Machine-learning estimates, not calculations

ML-DFT-HSE06 run on 4H-silicon carbide, C-site Pt paired with Si-site Ga finished: binding energy (positive if they attract) (Ga_Si(0) + Pt_C(+3) → Ga_Si–Pt_C(+3)) = 2.33 eV